These calculated values have been blurred a little, so none is exact

| Crystal | Space group | System | Method | Remark | Result |
|---|---|---|---|---|---|
| zinc-blende cadmium telluride | - | Ga-Ga pair (Ga_Cd–Ga_Cd) | approximate HSE06 | - | transition level (0/+2) above E_v 1.17 eV |
| hexagonal lanthanum(III) oxide | - | Zr-N pair (Zr_La–N_O) | approximate HSE06 | the host may rearrange around N_O–Zr_La(+5); N_O–Zr_La(+5) may not be converged; N_O(+4) may not be converged | E_bind (positive if bound) for N_O⁺⁴ + Zr_La⁺¹ → (N_O-Zr_La)⁺⁵ 0.5 eV |
| calcium fluoride | Fm-3m | migration of the Mg interstitial, fluorite-type, doubly positive | approximate r²SCAN | - | three-dimensional migration energy 2.13 eV |
| 4H-silicon carbide | - | Ge-Ge pair (Ge_Si–Ge_Si) | approximate HSE06 | - | E_bind (positive if bound) for n-type limit, E_F = E_c -0.47 eV |